These calculated values have been blurred a little, so none is exact.

The approximate DFT-r2SCAN prediction for the pairing energy for (Sc_Zr-Ta_Zr)⁰ formed from Sc_Zr⁻ + Ta_Zr⁺ (energy cost of separating the pair) of a complex of a Ta-on-Zr substitution and a Sc-on-Zr substitution in monoclinic O₂Zr (P2₁/c) is 0.4 eV.
Approximate DFT-HSE06 | a complex of a N-on-O substitution and a N-on-O substitution in B1 MgO | pairing energy for (N_O-N_O)³⁺ formed from N_O⁺ + N_O²⁺ (energy cost of separating the pair) | about 4.2 eV
With approximate DFT-HSE06, the segregation energy from bulk GaAs for Fe in place of Al or Ga at the interface of AlAs on GaAs(001) (1.56×10¹⁴ per cm²) is about -0.01 eV.
Modelling an In₀.₀₆₂₅Al₀.₀₆₂₅Ga₀.₈₇₅P/GaP heterostructure on a (001) GaP substrate with approximate HSE06 with spin–orbit coupling, one finds that the hole barrier from In₀.₀₆₂₅Al₀.₀₆₂₅Ga₀.₈₇₅P into GaP is 0.01 eV.
At the approximate DFT-r2SCAN level, the partitioning energy (bulk In₀.₅Ga₀.₅As minus bulk InP) for Se in place of As or P at the interface of In0.5Ga0.5As on InP(001) (1.43×10¹⁴ per cm²) is 0.0 eV.
We consider a complex of a N-on-O substitution and a B-on-Si substitution in zircon-type HfO₄Si, for which the approximate DFT-HSE06 pairing energy for neutral pair from neutral constituents (energy cost of separating the pair) is 1.24 eV.
With exchange and correlation described by approximate r2SCAN+rVV10 with HSE06 band edges, the electron barrier from MoO₃ into InSb for the InSb(110)/MoO₃(100) heterojunction is -0.05 eV.
The table lists the approximate DFT-HSE06 E_CBM - E(0/-) for a complex of a Zr-on-Hf substitution and an Al-on-Hf substitution in HfO₂ (Pca2₁) as 4.71 eV.
For diffusion of interstitial H in rhombohedral FOY (q = +1), we find the approximate DFT-r2SCAN (0 0 1) in-plane migration barrier to be 0.1 eV.
